Surrogate-model predictions

{"formula": "LiTaO3", "sg": "R3c", "case": "+2 state of Sn interstitial, rhombohedral", "xc": "ML-estimated HSE06", "activation energy for migration [eV]": 1.58}
{"formula": "rock-salt MgO", "case": "interstitially diffusing Cu in the +2 charge state", "xc": "estimated r2SCAN", "migration barrier [eV]": 0.63}
{"formula": "B3 AlAs", "case": "Hf substituting for Al beside substitutional Ga on the As sublattice", "xc": "ML-estimated HSE06", "neutral complex dissociation energy [eV]": 1.94}
{"formula": "4H-SiC", "case": "Ag_C-N_C pair", "xc": "ML-predicted HSE06", "binding energy (positive if they attract) (Fermi level at mid-gap) [eV]": 1.08}
{"formula": "zinc-blende GaP", "case": "nearest-neighbour pair of an extra F atom between lattice sites and a single F interstitial", "xc": "estimated HSE06", "remark": "shallow levels aren't counted", "transition level above valence band (+2/0) [eV]": 0.13}
{"formula": "C-type Sc2O3", "case": "Ga on O's site next to interstitial Cl", "xc": "ML-predicted HSE06", "charge-conserving binding energy for Ga_O(+2) + Cl_i(+1) → Ga_O–Cl_i(+3) [eV]": 0.99}
{"formula": "hexagonal La2O3", "case": "Si on the La sublattice in the first coordination shell of one As atom in place of a host O atom", "xc": "ML-estimated HSE06", "remark": "shallow levels aren't counted", "0/-2 transition level relative to the CBM (downward) [eV]": 0.51}
{"formula": "monoclinic ZrO2", "case": "Ag_Zr substitutional defect next to the Ga_Zr substitutional defect", "xc": "estimated HSE06", "remark": "shallow levels aren't counted", "-1/-2 thermodynamic level (from VBM) [eV]": 1.26}
{"formula": "h-BN", "sg": "P63/mmc", "case": "vanadium at an interstitial site complexed with H at an interstitial site", "xc": "ML-estimated HSE06 hybrid DFT", "remark": "shallow levels aren't counted", "transition level above valence band (+3/+1) [eV]": 0.46}
{"formula": "HfZrO4", "sg": "Pc", "case": "substitutional P on the Zr sublattice beside substitutional N on the O sublattice, an ordered alloy", "xc": "estimated HSE06", "remark": "shallow levels aren't counted", "+4/+2 thermodynamic level below the CBM [eV]": 3.67}
{"formula": "diamond", "case": "extra, interstitial Cl atom paired with a Li atom at an interstitial site", "xc": "ML-predicted HSE06", "binding energy in the neutral charge state [eV]": 3.04}
{"formula": "bulk 2H-MoS2", "case": "nearest-neighbor pair of an O interstitial and W in place of one Mo atom", "xc": "estimated HSE06", "E_B (neutral) [eV]": -0.04}
{"formula": "In0.5Ga0.5As, with In and Ga in alternate (001) planes (the real alloy is mostly random)", "case": "one Mn atom in an interstitial position paired with one Be atom in place of a host Ga atom at nearest-neighbour distance", "xc": "ML-estimated HSE06", "fixed-charge binding energy (q = 0) [eV]": 0.63}
{"formula": "hafnon, HfSiO4", "case": "nearest-neighbor pair of selenium at an oxygen site and an aluminum atom occupying a hafnium site", "xc": "estimated HSE06", "binding energy of the neutral pair [eV]": 2.39}
{"formula": "rutile TiO2", "sg": "P42/mnm", "case": "Mg on Ti's site next to interstitial Cu", "xc": "ML-HSE06", "complex binding energy, Mg_Ti(-2) + Cu_i(+2) → Mg_Ti–Cu_i(0) [eV]": 0.47}
{"formula": "diamond cubic Si", "case": "As on Si's site next to Cl on Si's site", "xc": "estimated HSE06", "remark": "shallow levels aren't counted", "ε(+2/+1) referenced to the valence band edge [eV]": 0.49}